Estimated by a model fitted to DFT

Calculations on a nearest-neighbor pair of N in place of one O atom and Ba on the Zn site in wurtzite ZnO with surrogate HSE06 yield a binding energy (attraction positive) for Ba_Zn(0) + N_O(+3) + 2 h⁺ → Ba_Zn–N_O(+5) of 0.79 eV.